Neural-network predictions for possibly hypothetical materials (not calculations):

1. Ca12Te6Se3Br2Cl4 (P-1, no. 2): ML-DFT-HSE06 predicted VBM–CBM gap 2.90 eV
2. C24H27N3O8SZn (P1, no. 1): ML-DFT-HSE06 predicted VBM–CBM gap 3.75 eV
3. LaGa3AsSe3S4 (Pnma, no. 62): ML-HSE06+D3 predicted VBM–CBM gap 2.18 eV
4. BaHfMgPbF12 (Pna21): ML-GW (G₀W₀@r²SCAN) predicted VBM–CBM gap 7.46 eV
5. Bi4Te3S3 (R-3m, no. 166): ML-DFT-HSE06 predicted VBM–CBM gap 0.78 eV
6. PrZnCd2P3 (Pm, no. 6): ML-DD-r²SCANH with spin-orbit coupling (remark: 4f levels left out) predicted VBM–CBM gap 0.97 eV
7. Zn2MoO4(SeO3) (P21, no. 4): ML-DFT-HSE06 predicted VBM–CBM gap 5.18 eV
8. YIO5 (C2/c, no. 15): ML-DFT-HSE06 predicted VBM–CBM gap 3.08 eV
9. PdMo17S36 (Amm2): ML-HSE06+D3 predicted VBM–CBM gap 0.35 eV
10. BaAs6N8 (Imm2, no. 44): an ML model of an optimally tuned hybrid with spin-orbit coupling predicted VBM–CBM gap 3.89 eV
11. lead(II) titanate (PbTiO3) (Pm-3m, no. 221): ML-DFT-HSE06 predicted VBM–CBM gap 2.75 eV
12. InSiSe3 (R-3, no. 148): ML-DD-RSH-CAM with spin-orbit coupling predicted VBM–CBM gap 1.91 eV